Output of a DFT surrogate for real and hypothetical materials

* MgIn2MoF6 (Fm-3m): ML-r2SCAN+U magnetic moment 0.123 μB per atom
* Fr₂NaBi intermetallic (P1): ML-r2SCAN+rVV10 magnetic moment 0.000 μB per atom
* Ti₂Cr₄ZnGeC₄ (P6̄m2): ML-r²SCAN magnetic moment 0.001 μB per atom
* Tl₂SnGeTe₄ (I4̄2m): ML-HSE06 magnetic moment 0.000 μB per atom
* CdIn₂SiN₄ (Pmn2₁): ML-r²SCAN magnetic moment 0.000 μB per atom
* Ti2In2RuO7 (Amm2): ML-r²SCAN magnetic moment 0.001 μB per atom
* cesium silver praseodymium fluoride (Cs₂AgPrF₆) (Fm3̄m): ML-r²SCAN (remark: 4f moments left out) magnetic moment 0.000 μB per atom
* ZnGaSbTe (R3m): ML-HSE06+D3 magnetic moment 0.000 μB per atom
* TlSeO2 (P1): ML-r2SCAN+rVV10 magnetic moment 0.000 μB per atom
* ordered La₄Sb₁.₅P₁.₅ (C2): ML-r2SCAN+rVV10 magnetic moment 0.013 μB per atom
* VPd₁₂Au₃ intermetallic (P4/mmm): ML-r²SCAN magnetic moment 0.001 μB per atom
* BaCoTeO₆ (P312): ML-r2SCAN+U magnetic moment 0.000 μB per atom
* Cs₂RbLa₄Eu₂F₂₄ (Cmmm): ML-r²SCAN magnetic moment 0.279 μB per atom
* Ta₂Ni₁₀FeTeSe₂ (Amm2): ML-r2SCAN+rVV10 magnetic moment 0.001 μB per atom
* YNiZn intermetallic (Cmcm): ML-r²SCAN magnetic moment 0.000 μB per atom
* potassium lutetium zinc telluride (KLuZnTe₃) (Cmcm): ML-r²SCAN magnetic moment 0.000 μB per atom